Estimates for ideal, clean interfaces

a RbHoS2(10-14) [R-3m]/AgAlO2(10-10) [P63/mmc] stack was studied in estimated r2SCAN+rVV10, where its work of separation equals 0.71 J/m².